Approximate values from a learned model for known or invented materials (not first-principles results).

ML-r2SCAN+U predicts that cubic Ca₂MnZrO₆ (Fm3̄m, #225) (at T = 300 K) has a lattice thermal diffusivity of 1.57 mm²/s.
ML-r2SCAN gives monoclinic ordered Ba₀.₅Sr₀.₅Ti₀.₅Zr₀.₅O₃ (P2₁, #4) (at T = 300 K) a lattice thermal diffusivity of 0.83 mm²/s.
ML-r2SCAN predicts that zircon-type YbAsO₄ (at T = 300 K) has a lattice thermal diffusivity of 3.61 mm²/s.
ML-r2SCAN+rVV10 predicts that trigonal MgBaTe₂ (P3m1, #156) (at T = 300 K) has a lattice thermal diffusivity of 2.80 mm²/s.
ML-r2SCAN+U gives orthorhombic Sr₂In₂O₅ (Imm2, #44) (at T = 300 K) a lattice thermal diffusivity of 1.29 mm²/s.
ML-r2SCAN+rVV10 predicts that Sr2Al2CuSbSe7 (Cccm) (at 300 K) has a lattice thermal diffusivity of 0.58 mm²/s.
ML-r2SCAN gives orthorhombic BaSrCeO₄ (Pmc2₁, #26) (at T = 300 K) a lattice thermal diffusivity of 0.94 mm²/s.
ML-r2SCAN predicts that orthorhombic AgScTiSe₄ (Imma, #74) (at T = 300 K) has a lattice thermal diffusivity of 0.92 mm²/s.
ML-r2SCAN+rVV10 predicts that monoclinic UCo₂O₆ (C2/c, #15) (at T = 300 K) has a lattice thermal diffusivity of 3.14 mm²/s.
ML-r2SCAN gives orthorhombic Mg₂TiPtF₁₂ (Pmn2₁, #31) (at T = 300 K) a lattice thermal diffusivity of 1.03 mm²/s.
ML-r2SCAN predicts that orthorhombic Ca₂MnSe₃ (Cmce, #64) (at T = 300 K) has a lattice thermal diffusivity of 1.20 mm²/s.
ML-r2SCAN gives orthorhombic ordered Sr₀.₅Ca₀.₅S (Pnma, #62) (at T = 300 K) a lattice thermal diffusivity of 2.41 mm²/s.